README: all listed values are machine-learned estimates of what the stated method would give and should not be cited as calculations or measurements. Some random noise has been added.

For reference, the ML-estimated r2SCAN meta-GGA interface segregation energy for an interstitial tantalum atom in the interfacial region of Rh<sub>2</sub>Sb (relaxed from COD 7222905)/Si(001) (remark: an idealized interface) is about -2.5 eV.
The ML-estimated r2SCAN meta-GGA value of the minimum segregation energy (interface minus semiconductor interior, at the most favourable site) for an interface between NbC (rock salt) and Si(001) containing the sodium interstitial (remark: an idealized interface) is about -1.0 eV.
The value we adopt for the ML-estimated r2SCAN meta-GGA work of separation after relaxation of MoB(110) (α-MoB type) covered first with 0.83 ML of chlorine and then with NiAl(110) (remark: not checked against measurements) is 1.2 J m-2.
With exchange and correlation described by ML-estimated r2SCAN+rVV10, the relaxed film-substrate work of separation for an interface holding a sheet density of 8.8e14 oxygen atoms per cm² between TiAl(101) and Pd-ended PdCoO<sub>2</sub>(0001) (delafossite type) (remark: this method has passed no lab check, and failed one on pairs that react) is about 4.0 J m-2.
The ML-estimated r2SCAN+rVV10 relaxed film-substrate work of separation for a film of Cu(001) on TiSi-ended Ti<sub>5</sub>Si<sub>3</sub>(10-11) (Mn5Si3 type) with boron at a dose of 1.1e15 cm^-2 at the interface (remark: this method has passed no lab check, and failed one on pairs that react) is 2.9 J m-2.
In the case of the aluminum interstitial at the plane of contact between a-SiO<sub>2</sub> and Si(001) (remark: an idealized interface; a learned potential made the glass), the segregation energy (negative when the best interface site is more stable than a site inside the semiconductor) from ML-estimated r2SCAN meta-GGA is -0.9 eV.
